# ML estimates for real and hypothetical materials

We ran ML-r²SCAN on triclinic Fe3N17Sc3Zr9 (P-1) and found that its shear modulus is 117 GPa.
We ran ML-r²SCAN on Ti6PtSn (R3) and found that its shear modulus is 58 GPa.
We ran ML-r²SCAN on LiAlHf2O6 (R3) and found that its shear modulus is 88 GPa.
When trigonal F6HfHg3Se2 (P-3m1) is calculated with ML-r²SCAN, the shear modulus is 12.1 GPa.